# Surrogate-model predictions for possibly hypothetical materials

| Compound | Symmetry | Method | ε2^inter(3 eV) |
|---|---|---|---|
| intermetallic Ti2Co2Ga | Immm, #71 | ML-r2SCAN | 21.2 |
| intermetallic Sr4RhPt | P2_1/m, #11 | ML-r2SCAN | 7.21 |
| intermetallic SnPd5Ag2 | I4/mmm, #139 | ML-r2SCAN | 9.8 |
| Sr6Ta3Ga7Ge9 (strontium tantalum gallium germanide) | Cmcm, #63 | ML-r2SCAN | 16.6 |
| YPtAl4Ge2 (yttrium platinum aluminum germanide) | R-3m, #166 | ML-r2SCAN | 15.1 |
| intermetallic La2YMg2Al7 | Pmmm, #47 | ML-r2SCAN | 15.7 |
| intermetallic Pd8AlLi2 | Immm, #71 | ML-r2SCAN | 10.6 |
| Y8Ge3Te4S | R-3m | ML-r²SCAN+rVV10 | 7.9 |
| Zn2PtB2 (zinc platinum boride) | I4/mmm, #139 | ML-r2SCAN | 15.7 |
| intermetallic Yb5Pd2 | C2/c, #15 | ML-r2SCAN | 6.10 |
| CoTeO2 | R-3m, #166 | ML-r²SCAN+U | 3.52 |
| CaPd3PtB (calcium palladium platinum boride) | P6/mmm, #191 | ML-r2SCAN | 10.4 |
| Ga9Ir2Au | Fm-3m | ML-r2SCAN | 17.6 |
| intermetallic Fe4Ga5 | Pmmm, #47 | ML-r2SCAN | 15.2 |
| ScZr2N3 (scandium zirconium nitride) | C2/m, #12 | ML-r2SCAN | 1.47 |
| CuTiP2 | P2/m | ML-r²SCAN+rVV10 | 13.3 |
| TiCrIrRh5 | Pm-3n | ML-r2SCAN | 23.6 |
| NiPtSe4 | P2/m | ML-r²SCAN+rVV10 | 11.5 |
| intermetallic Ca11TaGa14Ni9 | C2/m, #12 | ML-r2SCAN | 9.5 |
| La2Ru4GaP3 (lanthanum ruthenium gallium phosphide) | P-4m2, #115 | ML-r2SCAN | 13.4 |
| intermetallic Zr6AuIn | P4/mmm, #123 | ML-r2SCAN | 12.2 |
| La2Al2SnSi (lanthanum aluminum tin silicide) | Amm2, #38 | ML-r2SCAN | 16.9 |
| NiPdCuMg | I-4m2 | ML-r2SCAN | 10.1 |
| Y2MgRh | P4/mmm | ML-r2SCAN | 9.4 |
| MnPd6Pt | Fm-3m | ML-r2SCAN | 10.9 |
| ReIr5B4 (rhenium iridium boride) | C2/m, #12 | ML-r2SCAN | 15.4 |
| CaLaCo2Sb2 | P63/mmc | ML-r²SCAN+rVV10 | 7.8 |
| La2TeIr3P4 | P4/mmm, #123 | ML-r2SCAN | 13.5 |
| AuSn2Se4 | R-3m | ML-r²SCAN+rVV10 | 10.2 |
| intermetallic MoPdAu | Pmmm, #47 | ML-r2SCAN | 20.2 |
| intermetallic ScTiRu2 | Fm-3m, #225 | ML-r2SCAN | 21.0 |
| intermetallic YHf5 | Cm, #8 | ML-r2SCAN | 16.5 |